# ML estimates (not simulated directly)

compound  symmetry  functional  estimated band gap [eV]
CaZn2(BO3)2  P-3  ML-r2SCAN+rVV10  3.85